Surrogate-model predictions

hexagonal BN, nearest-neighbor pair of a nitrogen vacancy and copper on the boron site by estimated HSE06 (remark: shallow levels aren't counted) => transition level below conduction band (-1/-2) 0.12 eV
ferroelectric orthorhombic HfO2, single Ta atom replacing Hf adjacent to interstitial C by surrogate HSE06 (remark: shallow levels aren't counted) => energy of the +5/+3 transition below the conduction band bottom 3.18 eV
θ-Al2O3, one K atom in an interstitial position and Mn at an interstitial site side by side by surrogate HSE06 (remark: shallow levels aren't counted) => +3/+2 transition level relative to the CBM (downward) 4.3 eV
orthorhombic Si2N2O, substitutional O on the N site immediately neighbouring the O_i defect by ML-predicted HSE06 (remark: shallow levels aren't counted) => energy of the +1/0 transition below the conduction band bottom 5.4 eV
beta-Si3N4 (P63/m), complex of Fe at an interstitial site and one Hf atom in place of a host Si atom at nearest-neighbour separation by ML-predicted HSE06 (remark: shallow levels aren't counted) => charge transition level (+1/0) below the conduction band minimum 2.87 eV
Hf0.5Zr0.5O2 in hafnia's polar orthorhombic form, with Hf and Zr in alternate (001) planes, Li substituting for Hf adjacent to La on the Hf sublattice by ML-HSE06 (remark: shallow levels aren't counted) => charge transition level (+2/+1) below the conduction band minimum 5.09 eV
beta-Ga2O3 (C2/m), vanadium in an interstitial position paired with sulfur replacing oxygen by surrogate HSE06 (remark: shallow levels aren't counted) => transition level below conduction band (+3/+2) 2.23 eV
wurtzite AlN (P63mc), germanium replacing an aluminum atom next to a nickel atom at an interstitial site by ML-predicted HSE06 (remark: shallow levels aren't counted) => ε(+1/-1) measured down from the conduction band edge 1.13 eV
rutile SnO2, Mg on Sn's site next to Ti on Sn's site by estimated HSE06 (remark: shallow levels aren't counted) => E_C − ε(+2/+1) 2.79 eV
wurtzite BeO (P63mc), B substituting for Be paired with Te at an O site by ML-HSE06 (remark: shallow levels aren't counted) => charge transition level (-1/-3) below the conduction band minimum 1.35 eV
monoclinic ZrO2 (P21/c), first-neighbour pair formed by substitutional W on the Zr site and substitutional Sc on the Zr site by ML-HSE06 (remark: shallow levels aren't counted) => transition level below conduction band (-1/-2) 0.21 eV
cubic GaAs, Y on Ga's site next to a vacancy of Ga by estimated HSE06 (remark: shallow levels aren't counted) => distance of the -2/-3 level below the conduction band 0.63 eV
3C-SiC, Al on Si's site next to Sc on Si's site by ML-HSE06 (remark: shallow levels aren't counted) => CBM-referenced depth of ε(-1/-2) 1.13 eV
α-quartz SiO2, complex of Ag in place of one Si atom and an extra, interstitial Fe atom by ML-predicted HSE06 (remark: shallow levels aren't counted) => E_C − ε(+1/0) 5.59 eV
cubic Sc2O3, nearest-neighbor pair of Zr replacing a Sc atom and Nb replacing a Sc atom by ML-estimated HSE06 (remark: shallow levels aren't counted) => depth of the +3/+2 level below the CBM 2.19 eV
rock-salt MgO, interstitial H next to interstitial Ni by surrogate HSE06 (remark: shallow levels aren't counted) => transition level below conduction band (+1/-1) 1.55 eV
cubic diamond (C), substitutional Sr on the C site directly beside Si occupying one C site by surrogate HSE06 (remark: shallow levels aren't counted) => transition level below conduction band (+1/0) 4.38 eV
antiferrodistortive SrTiO3, vacancy on the Ti site beside a Ga_Ti substitution by estimated HSE06 (remark: shallow levels aren't counted) => transition level below conduction band (0/-1) 2.74 eV
bixbyite Y2O3, nearest-neighbour configuration of a vacant O site and Se at a site normally held by O by estimated HSE06 (remark: shallow levels aren't counted) => transition level below conduction band (0/-1) 0.36 eV
wurtzite GaN, complex of Y in place of one Ga atom and interstitial Fe by ML-HSE06 (remark: shallow levels aren't counted) => +2/+1 transition level relative to the CBM (downward) 2.27 eV
germanium, nearest-neighbour pair of the Cl-on-Ge substitution and the O interstitial by estimated HSE06 (remark: shallow levels aren't counted) => transition level below conduction band (0/-1) 0.02 eV
hafnon (HfSiO4), extra Mn atom between lattice sites immediately neighbouring Be at a site normally held by Hf by ML-HSE06 (remark: shallow levels aren't counted) => CBM-referenced depth of ε(+3/+2) 6.68 eV
wurtzite zinc oxide (P6$_3$mc), pair made of the vanadium interstitial and a Sc substitutional on Zn by ML-hybrid DFT (HSE06) (remark: shallow levels aren't counted) => charge-state transition level (+2/+1) under the CBM 0.15 eV
rutile GeO2, La occupying one Ge site in the first coordination shell of the Nb_Ge substitutional defect by ML-HSE06 (remark: shallow levels aren't counted) => +2/+1 level below the conduction band minimum 3.56 eV